{"formula": "Sr6NbO8", "sg": "Fm-3m", "xc": "ML-HSE06", "n": 1.86}
{"formula": "Sc2Hf4O11", "sg": "C2/c", "xc": "ML-r²SCAN, of the electrons alone, at long wavelengths", "n": 2.12}
{"formula": "Na3GeSe3", "sg": "P21/c", "xc": "ML-r²SCANh, of the electrons alone, at long wavelengths", "n": 2.12}
{"formula": "MgScGa3N4", "sg": "P1", "xc": "ML-r²SCAN, of the electrons alone, at long wavelengths", "n": 2.59}
{"formula": "Er2CuB4O10", "sg": "P2_1/c", "xc": "ML-HSE06", "n": 1.86}
{"formula": "Rb3AsSe3", "sg": "R3c", "xc": "ML-r2SCAN", "n": 1.97}
{"formula": "Na5Tm4Si4S16F", "sg": "I-4", "xc": "ML-HSE06", "n": 2.14}
{"formula": "Na2HfF6", "sg": "P-31m", "xc": "ML-r2SCAN", "n": 1.411}